Learned estimates of DFT results for known or invented materials (not simulated directly).

ML-DFT-r2SCAN run on calcium yttrium sulfide CaY4S6 [P6_3mc] finished: estimated band gap = 0.00 eV
ML-r2SCAN+rVV10 run on PaTe3 bilayer (remark: this method failed a lab check) finished: work of separation = 0.358 J/m²
ML-DFT-r2SCAN run on platinum aluminum boride Pt6Al2B [Fm-3m] finished: energy of formation = -0.59 eV/atom
ML-r2SCAN+rVV10 run on BaCoOTe (10-10) [P6_3mc] finished: surface energy = 0.57 J/m2
ML-DFT-r2SCAN run on amorphous SiO2/HfO2 with an oxide layer of 50% Ce and 50% P (remark: a learned potential made the glass; this method failed a lab check; the HfO2 is largely crystalline) finished: threshold shift = -0.584 V
ML-r2SCAN+rVV10 run on H7C12BrN2Cl4 [Pca2_1] finished: hole mass = 6.0 m_e
ML-DFT-r2SCAN run on Hf2V3Co intermetallic [R-3m] finished: mean linear thermal expansion at 300 K = 6.7 ppm/K
ML-DFT-r2SCAN run on amorphous Hf38Co37B25 (remark: a learned potential made the glass; the modulus is about 15% above a fully relaxed glass's) finished: Young's modulus = 157 GPa
ML-r2SCAN+rVV10 run on Mg4N [Cmce], (041) surface finished: surface energy = 0.90 J/m2
ML-DFT-r2SCAN run on Rh5Nb intermetallic [Cmmm], (021) surface finished: surface energy = 2.61 J/m2
ML-DFT-r2SCAN run on Sr dissolved in Ni at 550 K finished: free energy of segregation to grain boundaries = -2.20 eV
ML-DFT-r2SCAN run on Sr3Pt4As4 [Immm], neutral Sr vacancy, Sr-rich finished: defect formation energy = 3.84 eV